Machine-learning estimates, not calculations

ML-estimated r²SCAN+rVV10 gives hexagonal SrPd5 (11-21)/hexagonal Co (10-11) an interfacial work of separation of 2.9 J/m2. ML-estimated r²SCAN+rVV10 predicts that trigonal SiO2 (10-11)/cubic SrTe (100) has an interfacial work of separation of 1.4 J/m2. ML-estimated r²SCAN+rVV10 predicts that Fm-3m Pb(111) on I4/mmm ZrH2(101) has an interfacial work of separation of 1.4 J/m2. ML-estimated r²SCAN+rVV10 gives Sc (0001) bonded to NbSi2 (11−21) (C40 type) (remark: this method has passed no lab check, and failed one on pairs that react) an interfacial work of separation of 3.8 J/m2. ML-estimated r²SCAN+rVV10 predicts that Mn5Si3-type Y5Si3 (0001)/rhombohedral ZnGeO3 (0001) (remark: this method failed a lab check: work of separation) has an interfacial work of separation of 2.7 J/m2. ML-estimated r²SCAN+rVV10 predicts that face-centered cubic Ni (111)/cubic ZrO2 (110) (remark: this method failed a lab check: work of separation) has an interfacial work of separation of 1.5 J/m2. ML-estimated r²SCAN+rVV10 gives orthorhombic FeB (001)/monoclinic La2Si2O7 (001) (remark: this method failed a lab check: work of separation) an interfacial work of separation of 1.2 J/m2. ML-estimated r²SCAN+rVV10 predicts that L12 NbRh3 (100)/hexagonal Be (0001) has an interfacial work of separation of 4.8 J/m2.